Machine-learning estimates, not calculations

## SiC (F-43m), Fe migration by the interstitial mechanism, 3C, charge +1
ML-estimated r²SCAN results
migration barrier: 2.44 eV

## rutile titania, F_{i} migration, singly positive
ML-estimated r²SCAN results
migration barrier: 1.53 eV